Throughout this document, values are a machine-learned model's estimates of what the named functional would produce, not calculations or measurements. Some random noise has been added.

ML-estimated HSE06 puts the neutral binding energy (referenced to the two isolated neutral defects, positive if pairing is favoured) for interstitial N immediately neighbouring Na at an interstitial site in SiGe at 1.53 eV.
The entry for the complex formed when Li at an interstitial site joins a cluster of one Mg substituted next to a vacancy in germanium records the ML-estimated HSE06 interstitial binding energy (relative to the existing neutral cluster and a distant neutral interstitial, positive if bound) as 1.3 eV.
As for the Fe_i defect adjacent to interstitial O in Ge (Fd-3m), the defect binding energy (pair and separate parts all uncharged, positive means bound) with ML-estimated HSE06 comes out at 0.62 eV.
For the neutral-pair binding energy (positive when the pair is more stable than its separate neutral parts) of substitutional Pt on the Si site adjacent to Zn substituting for Si in SiGe, ordered as zinc blende (the real alloy is random), ML-estimated HSE06 yields 0.4 eV.
The short answer is that the ML-estimated HSE06 binding energy (separated minus paired, all defects neutral) for a substitutional Cr atom paired with a single Al atom replacing Ge at nearest-neighbour distance in germanium is -0.09 eV.
Within ML-estimated HSE06, the interstitial trapping energy (energy before capture minus energy after, neutral charge states throughout) for the defect in Si made by adding Na at an interstitial site to a single Te2V defect comes to 1.7 eV.
The table lists the ML-estimated HSE06 pairwise binding energy for an extra B atom between lattice sites with a single Ag interstitial as its nearest neighbour in silicon (remark: all defects neutral) as 1.26 eV.
In the case of the Fe_Si substitutional defect immediately neighbouring the Sn-on-Si substitution in silicon, the neutral binding energy (referenced to the two isolated neutral defects, positive if pairing is favoured) from ML-estimated HSE06 is 0.4 eV.
Here the binding energy (neutral pair relative to its separate neutral parts, positive if bound) for vanadium occupying one Si site with substitutional B on the Ge site as its nearest neighbour in SiGe, ordered as zinc blende (the real alloy is random) is given by ML-estimated HSE06 as 1.8 eV.
The interstitial trapping energy that ML-estimated HSE06 assigns to a dopant-vacancy complex of composition TeV in germanium with the Ag_i defect attached (remark: all defects neutral) is about 2.8 eV.
ML-estimated HSE06 puts the binding energy (separated minus paired, all defects neutral) for a complex of a single vacancy and one Na atom in place of a host Si atom at nearest-neighbour separation in Si (Fd-3m) at 3.2 eV.
When the complex formed when the Ag_i defect joins a vacant site bordered by four C in substitutional positions in Si (Fd-3m) is treated with ML-estimated HSE06, the capture energy (drop in energy on adding one neutral interstitial to the neutral cluster) is 3.7 eV.
Turning to the F_i defect and the B interstitial on neighbouring sites in SiGe (F-43m) (remark: all defects neutral), the ML-estimated HSE06 defect-pair binding energy amounts to 1.6 eV.
In the ML-estimated HSE06 description of a cluster of three In substituted next to a vacancy in silicon after capturing the F interstitial, the capture energy (drop in energy on adding one neutral interstitial to the neutral cluster) is 2.5 eV.
If ML-estimated HSE06 is used for one vanadium atom in an interstitial position held at a complex of one vacancy and one Sb on adjoining lattice sites in germanium (remark: all defects neutral), the resulting incremental interstitial binding energy is 3.06 eV.
